Crystal	Space group	Functional	Interband ε2 at 1 eV
Sr2LaPt2	P21/m	ML-r²SCAN	25.8
Mg12Zn6Ga	R-3	ML-r²SCAN	84
La2Ge3Te4IrW2	R-3	ML-r²SCAN	7.5
MgAu2Zn6	C2/m	ML-r²SCAN	44.6
MgScZnGa2Rh	R3m	ML-r²SCAN	25.0
CaLa	P-3m1	ML-r²SCAN	35.5
ScZrGaIr	P4mm	ML-r²SCAN	35.1
SrBiTh2S4	P2/m	ML-r²SCAN	4.84
V4WB2P2	Cmce	ML-r²SCAN	42.8
Sc5W5Cr2	C2/m	ML-r²SCAN	41.6
Ce3Ag3Zn2Ga	P-62m	ML-r²SCAN	39.3
Sc5IrAg4	P4/mmm	ML-r²SCAN	11.7
Ca2Pd3GaPt4	P-1	ML-r²SCAN	37.6
La2Y9Zr6Ag2	P63/mmc	ML-r²SCAN	42.0
CaTiFe	P4/nmm	ML-r²SCAN	26.4
YIr4As8	I-4m2	ML-r²SCAN	5.8